Estimates for ideal, clean interfaces

Co(0001) on BN(110) (zinc blende structure)
functional: surrogate r²SCAN+rVV10
remark: this method failed its lab check
work of separation: 2.1 J/m²

film of bcc Mo(100) on B₂₇-TiB(101)
functional: surrogate r²SCAN+rVV10
work of separation: 5.8 J/m²

film of tetragonal TiSb₂(112) on InSe(0001) [P6₃/mmc]
functional: surrogate r²SCAN+rVV10
remark: this method failed a lab check: work of separation
work of separation: 0.4 J/m²

film of fcc Pb(100) on rhombohedral LiCoO₂(10-14)
functional: surrogate r²SCAN+rVV10
remark: this method failed a lab check: work of separation
work of separation: 0.8 J/m²

film of β-W(110) on tetragonal InBi(102)
functional: surrogate r²SCAN+rVV10
work of separation: 2.7 J/m²

P42/mnm TiO2(100) on Pbcn AlTaO4(010)
functional: surrogate r²SCAN+rVV10
work of separation: 1.1 J/m²

film of body-centered tetragonal In(101) on trigonal AlPO₄(0001)
functional: surrogate r²SCAN+rVV10
remark: this method failed a lab check: work of separation
work of separation: 0.9 J/m²

film of cubic HfC(100) on monoclinic TaSb₂(10-1)
functional: surrogate r²SCAN+rVV10
work of separation: 0.9 J/m²

film of hexagonal MoN(10-10) on defect chalcopyrite ZnAl₂Se₄(001)
functional: surrogate r²SCAN+rVV10
remark: this method failed a lab check: work of separation
work of separation: 1 J/m²

film of hexagonal LaCu₂(10-11) on hexagonal BN(0001)
functional: surrogate r²SCAN+rVV10
remark: this method failed a lab check: work of separation
work of separation: 0.4 J/m²

F-43m CdS(111)B on P-62m CaAgAs(10-10)
functional: surrogate r²SCAN+rVV10
work of separation: 1.4 J/m²

film of cubic Ge(100) on orthorhombic BaZnOS(010)
functional: surrogate r²SCAN+rVV10
work of separation: 0.7 J/m²

film of Pu2C3-type Y₂C₃(100) on bcc Nb(110)
functional: surrogate r²SCAN+rVV10
work of separation: 2.8 J/m²

film of rock-salt InTe(110) on tetragonal Hf₅Te₄(100)
functional: surrogate r²SCAN+rVV10
work of separation: 0.8 J/m²

Pm-3m MgPd(100) on Pnnm CuSe2(101)
functional: surrogate r²SCAN+rVV10
work of separation: 2.3 J/m²

film of orthorhombic Nb₂B₃(010) on cubic SrO(100)
functional: surrogate r²SCAN+rVV10
remark: this method failed a lab check: work of separation
work of separation: 0.9 J/m²